However they are worded, all statements below give machine-learned estimates of the named method's results, not calculations or measurements. Some random noise has been added.

With the estimated HSE06 functional, the binding energy (energy released when two neutral defects form a neutral pair) for the Sn-on-Te substitution in the first coordination shell of substitutional C on the Te site in monolayer MoTe2 works out to 1.7 eV.
When substitutional Ba on the Zr site paired with N substituting for O at nearest-neighbour distance in ZrO2 (P21/c) is treated with estimated HSE06, the defect-pair binding energy (all species neutral, positive for attraction) is 1.6 eV.
If estimated HSE06 is used for SiC (F-43m) containing the Au_i defect and an extra Sc atom between lattice sites as nearest neighbours, the resulting complex binding energy (sum of the two neutral formation energies minus that of the neutral pair) is 3.1 eV.
Entry for interstitial Pd immediately neighbouring the Pd_i defect in ZnO: estimated HSE06 defect-pair binding energy (all species neutral, positive for attraction) = 1.7 eV.
Density functional theory with estimated HSE06 puts the binding energy (energy released when two neutral defects form a neutral pair) for a complex of a single N interstitial and substitutional Se on the O site at nearest-neighbour separation in SnO2 at 0.9 eV.
